Rough figures, taken from calculations and perturbed at random

crystal  symmetry  case  theory  remark  result
baddeleyite (zirconium oxide)  -  carbon dopant on an oxygen site next to an aluminum dopant on a zirconium site (C_O–Al_Zr)  approximate HSE06  the host may rearrange around Al_Zr–C_O(+5); Al_Zr–C_O(+5) may not be converged; C_O(+6) may not be converged  binding energy (positive if they attract) (Al_Zr(-1) + C_O(+6) → Al_Zr–C_O(+5)) 2.77 eV
monoclinic HfO2  P21/c  Ba on Hf's site next to Ca on Hf's site  approximate HSE06  the host may rearrange around Ba_Hf–Ca_Hf(+1); a lower state of Ba_Hf–Ca_Hf(+1) may be missing; the host may rearrange around Ba_Hf–Ca_Hf(0)  transition level above valence band (+1/0) 1.17 eV